Approximate values: calculated results with some random noise added.

With exchange and correlation described by approximate HSE06, the metastable transition level ε(+3/+2) measured down from the CBM for the C–Mg complex (C_N–Mg_Al) in aluminum nitride (AlN) is about 4.7 eV.
In this work, the VBO (In0.25Al0.5625Ga0.1875As0.5Sb0.5 − InAs) for the interface of In0.25Al0.5625Ga0.1875As0.5Sb0.5 with InAs, coherently strained to (110)-oriented InAs at the approximate HSE06+SOC level is about 0.3 eV.
Result for the interface of In0.0625Al0.125Ga0.8125N with In0.125Al0.5Ga0.375N, coherently strained to (0001)-oriented GaN, approximate HSE06+SOC level, CBO (In0.125Al0.5Ga0.375N − In0.0625Al0.125Ga0.8125N): 0.1 eV.
Applied to the N–Nb complex (N_O–Nb_Zr) in monoclinic zirconia, approximate r²SCAN gives the binding energy ((N_O-Nb_Zr)^{•••} from N_O^{••} + Nb_Zr^{•}, positive if bound) as about -0.56 eV.
With approximate r2SCAN+rVV10 with HSE06 band edges, the CBO (HfSeS − InSe) for a HfSeS/InSe heterobilayer is -1.2 eV.
This section concerns the Mg–O complex (Mg_In–O_P) in indium phosphide (InP), whose binding energy (Fermi energy at the valence band edge, positive if bound) in approximate HSE06 is about 1.0 eV.
For Pt(100)/1L-ZrS2 (remark: the sheet didn't stay whole), the unrelaxed work of adhesion at the approximate r2SCAN+rVV10 level of theory is about 2.60 J/m².
The short answer is that the approximate r2SCAN+rVV10 with HSE06 band edges CBO (Si − TeO3) for Fd-3m Si(111) on R-3c TeO3(10-11) is 0.36 eV.
The transition level ε(+1/−1) measured from the VBM obtained with approximate PBE0 for the Hf–H complex (Hf_Ge–H_i) in alpha-quartz germanium dioxide (remark: the host may rearrange around Hf_Ge–H_i(-1)) is 5.36 eV.
The table lists the approximate HSE06 binding energy (neutral defects, positive if bound) for the F–F complex (F_O–F_i) in bixbyite indium oxide (Ia-3) (remark: F_i can rearrange into a lower defect) as 2.71 eV.
What does approximate r²SCAN give for the activation energy for diffusion of vacancy-assisted diffusion of substitutional Ge on W sites in tungsten (W)? about 4.79 eV.
